ML-r2SCAN gives Ti₈Mn₈In₂As₂N₅ (P3̄c1, #165) a plasma frequency of 1.86 eV.
ML-r2SCAN predicts that Na₂In₆Ga₂Sn₇Hg (F4̄3m, #216) has a plasma frequency of 1.69 eV.
ML-r2SCAN+rVV10, from the Fermi surface predicts that In₄O₆Cl (P4̄3m, #215) has a mean plasma frequency of 1.80 eV.
ML-r2SCAN predicts that Ta2Te3 (P21/m) has a plasma frequency of 1.68 eV.
ML-r2SCAN predicts that NbMoC (Fdd2, #43) has a plasma frequency of 4.02 eV.
ML-r2SCAN predicts that Zr₂W₃Os (R3̄m, #166) has a plasma frequency of 4.24 eV.
ML-r2SCAN gives Ba₂Ag₄Bi₁₁PdPb (P6̄m2, #187) a plasma frequency of 3.59 eV.
ML-r2SCAN gives NiRh₆Ir₂ (P1̄, #2) a plasma frequency of 4.49 eV.
ML-r2SCAN predicts that Hf7Ti7MnPt47 (P4/nmm) has a plasma frequency of 2.53 eV.
ML-r2SCAN predicts that Hf₂Nb₄C₃P₃ (C2/c, #15) has a plasma frequency of 3.41 eV.
ML-r2SCAN gives Zr3SiN (Cmcm) a plasma frequency of 3.34 eV.
ML-r2SCAN predicts that CrPt (P4/nmm, #129) has a plasma frequency of 4.32 eV.